Every entry in this file is a machine-learned estimate of what the listed functional would return, not a calculated or measured result. Some random noise has been added.

Within the ML-predicted HSE06 approximation, the overall cluster binding energy (all species neutral, positive when more stable than the fully separated parts) for a vacant site bordered by two Ge and two Be in substitutional positions in Si takes the value 4.19 eV.
Modelling the Au–O complex (Auᵢ–Oᵢ) in Si with ML-predicted HSE06, one finds that the pair binding energy (neutral defects, > 0 is attractive) is 0.71 eV.
Q: What is the ML-predicted HSE06 incremental binding energy (separate cluster and interstitial minus the combined complex, all neutral) for a single Mn interstitial held at the AlV cluster in diamond-cubic Ge (Fd-3m, #227)? A: 3.1 eV.
The ML-predicted HSE06 functional places the incremental binding energy (separate cluster and interstitial minus the combined complex, all neutral) for the vanadium interstitial attached to a complex of one vacancy and four N on adjoining lattice sites in elemental silicon (Si) at about 0.3 eV.
The ML-predicted HSE06 prediction for the interstitial trapping energy (energy before capture minus energy after, neutral charge states throughout) of one Pd atom in an interstitial position held at the dopant-decorated vacancy As4V in Si is 2.0 eV.
With the ML-predicted HSE06 functional, the complex binding energy (energy released on pairing) for neutral pair from neutral constituents for the rhenium-sulfur pair (Re_{Si}–S_{i}) in zinc-blende SiGe (F-43m, ordered alloy) works out to 1.82 eV.
Method: ML-predicted HSE06; property: attachment energy (one extra neutral interstitial joining a neutral cluster, positive if bound); structure: a single Ru interstitial attached to the vacancy-centred Sb2V cluster in diamond-cubic germanium; value: 2.9 eV.
The binding energy (positive if they attract) (between neutral defects) obtained with ML-predicted HSE06 for the Cr–H complex (Cr_i–H_i) in zincblende GeSi (an ordered alloy) is 1.17 eV.
For a vacancy of Ge next to Te on Ge's site in diamond-cubic Ge (Fd-3m), we find the ML-predicted HSE06 E_bind for neutral pair from neutral constituents (energy cost of separating the pair) to be 2.93 eV.
